Values estimated by a neural network for real and hypothetical materials:

[an ML model of a dielectric-dependent hybrid with spin–orbit coupling] β-Al₀.₇₅In₀.₅Ga₀.₇₅O₃/β-In₀.₂₅Al₀.₇₅GaO₃ heterostructure on β-Al₁.₂₅Ga₀.₇₅O₃(010) (remark: this method failed a lab check): CBO (β-Al₀.₇₅In₀.₂₅GaO₃ − β-Al₀.₇₅In₀.₅Ga₀.₇₅O₃) = 0.7 eV
[an ML model of a dielectric-dependent hybrid with spin–orbit coupling] SrSnO₃/NaSbO₃ heterostructure on Ba₀.₅Sr₀.₅TiO₃(001) (remark: this method failed a lab check): CBO (NaSbO₃ − SrSnO₃) = -1.6 eV
[an ML model of a dielectric-dependent hybrid with spin–orbit coupling] Sr₀.₅Ba₀.₅TiO₃/LaGaO₃ heterostructure on BiScO₃(001) (remark: this method failed a lab check): CBO (LaGaO₃ − Ba₀.₅Sr₀.₅TiO₃) = 1.8 eV
[an ML model of a dielectric-dependent hybrid with spin–orbit coupling] β-AlIn0.25Ga0.75O3/β-Al1.5In0.5O3 on β-Ga2O3(001) (remark: this method failed a lab check): CBO (β-Al₁.₅In₀.₅O₃ − β-AlIn₀.₂₅Ga₀.₇₅O₃) = 0.3 eV
[an ML model of a dielectric-dependent hybrid with spin–orbit coupling] BaZr0.75Ti0.25O3/Sr0.5Pb0.5TiO3 on BaHf0.25Ti0.75O3(001) (remark: this method failed a lab check): CBO (Sr₀.₅Pb₀.₅TiO₃ − BaZr₀.₇₅Ti₀.₂₅O₃) = -0.6 eV
[an ML model of a dielectric-dependent hybrid with spin–orbit coupling] β-In₀.₅Al₀.₅GaO₃/β-Ga₁.₂₅Al₀.₇₅O₃ heterostructure on β-In₀.₂₅Ga₁.₇₅O₃(010) (remark: this method failed a lab check): CBO (β-Al₀.₇₅Ga₁.₂₅O₃ − β-Al₀.₅In₀.₅GaO₃) = 0.8 eV
[an ML model of a dielectric-dependent hybrid with spin–orbit coupling] β-Al₀.₇₅In₀.₅Ga₀.₇₅O₃/β-Al₁.₂₅In₀.₂₅Ga₀.₅O₃ heterostructure on β-Al₀.₇₅Ga₁.₂₅O₃(001) (remark: this method failed a lab check): CBO (β-Al₁.₂₅In₀.₂₅Ga₀.₅O₃ − β-Al₀.₇₅In₀.₅Ga₀.₇₅O₃) = 0.7 eV
[an ML model of a dielectric-dependent hybrid with spin–orbit coupling] β-AlIn0.5Ga0.5O3/β-Al0.5In0.5GaO3 on β-Ga2O3(−201) (remark: this method failed a lab check): CBO (β-Al₀.₅In₀.₅GaO₃ − β-AlIn₀.₅Ga₀.₅O₃) = -0.2 eV
[an ML model of a dielectric-dependent hybrid with spin–orbit coupling] SrSn₀.₂₅Hf₀.₇₅O₃/Pb₀.₅Ca₀.₅HfO₃ heterostructure on BiIn₀.₇₅Lu₀.₂₅O₃(001) (remark: this method failed a lab check): CBO (Ca₀.₅Pb₀.₅HfO₃ − SrHf₀.₇₅Sn₀.₂₅O₃) = -0.7 eV
[an ML model of a dielectric-dependent hybrid with spin–orbit coupling] K0.5Ag0.5TaO3/BaZr0.5Sn0.5O3 on SrTiO3(001) (remark: this method failed a lab check): CBO (BaZr₀.₅Sn₀.₅O₃ − K₀.₅Ag₀.₅TaO₃) = 2.6 eV
[an ML model of a dielectric-dependent hybrid with spin–orbit coupling] SrSnO3/Ba0.5Pb0.5Hf0.75Sn0.25O3 on BaTiO3(001) (remark: this method failed a lab check): CBO (Ba₀.₅Pb₀.₅Hf₀.₇₅Sn₀.₂₅O₃ − SrSnO₃) = 0.8 eV
[an ML model of a dielectric-dependent hybrid with spin–orbit coupling] Pb₀.₅Ba₀.₅SnO₃/La₀.₅Bi₀.₅In₀.₅Y₀.₅O₃ heterostructure on KTaO₃(001) (remark: this method failed a lab check): CBO (La₀.₅Bi₀.₅In₀.₅Y₀.₅O₃ − Ba₀.₅Pb₀.₅SnO₃) = 1.8 eV
[an ML model of a dielectric-dependent hybrid with spin–orbit coupling] YScO₃/PbTiO₃ heterostructure on NaTa₀.₇₅Nb₀.₂₅O₃(001) (remark: this method failed a lab check): CBO (PbTiO₃ − YScO₃) = -3.3 eV
[an ML model of a dielectric-dependent hybrid with spin–orbit coupling] Bi₀.₅La₀.₅InO₃/Pb₀.₅Sr₀.₅HfO₃ heterostructure on Ba₀.₅Sr₀.₅HfO₃(001) (remark: this method failed a lab check): CBO (Sr₀.₅Pb₀.₅HfO₃ − La₀.₅Bi₀.₅InO₃) = 0.5 eV
[an ML model of a dielectric-dependent hybrid with spin–orbit coupling] Pb₀.₅Sr₀.₅TiO₃/CaSnO₃ heterostructure on Ba₀.₅Pb₀.₅TiO₃(001) (remark: this method failed a lab check): CBO (CaSnO₃ − Sr₀.₅Pb₀.₅TiO₃) = 0.5 eV
[an ML model of a dielectric-dependent hybrid with spin–orbit coupling] β-In₀.₂₅Al₀.₇₅GaO₃/β-Al₁.₂₅In₀.₅Ga₀.₂₅O₃ heterostructure on β-AlGaO₃(2̄01) (remark: this method failed a lab check): CBO (β-Al₁.₂₅In₀.₅Ga₀.₂₅O₃ − β-Al₀.₇₅In₀.₂₅GaO₃) = 0.1 eV